Machine-learning estimates, not calculations

estimated HSE06 run on β-Ga2O3, nearest-neighbour configuration of Mg occupying one Ga site and the C_i defect finished: binding energy with the Fermi level at the host's own trapped hole's level = 0.6 eV
surrogate HSE06 run on corundum (Al2O3), F interstitial with C occupying one Al site as its nearest neighbour finished: binding energy for C_Al(-1) + F_i(-1) → C_Al–F_i(-2) = 1.03 eV
ML-HSE06 run on ferroelectric orthorhombic HfO2, single Mg atom replacing Hf in the first coordination shell of the As_O substitutional defect (remark: shallow levels aren't counted) finished: transition level below conduction band (+1/-1) = 3.28 eV
surrogate HSE06 run on zinc-blende InP, first-neighbour pair formed by Sc occupying one In site and a single In vacancy finished: binding energy (positive if they attract) (Sc_In(0) + v_In(-2) → Sc_In–v_In(-2)) = 0.07 eV
ML-predicted HSE06 run on zinc-blende AlAs, substitutional Ta on the Al site immediately neighbouring a vacancy on the Al sublattice (remark: shallow levels aren't counted) finished: transition level above valence band (0/-1) = 0.79 eV
surrogate HSE06 run on SiGe, ordered as zinc blende (the real alloy is random), complex of C substituting for Si and Pt occupying one Si site at nearest-neighbour separation finished: energy released by the reaction C_Si(0) + Pt_Si(0) → C_Si–Pt_Si(0) = 0.25 eV
ML-predicted HSE06 run on α-SnO (P4/nmm), complex of an Al atom occupying a Sn site and Zr replacing a Sn atom (remark: shallow levels aren't counted) finished: depth of the +1/0 level below the CBM = 0.34 eV
estimated HSE06 run on diamond-cubic Ge (Fd-3m), P_Ge-K_i complex finished: binding energy (positive if they attract) (Fermi level at the conduction band's bottom) = 0.13 eV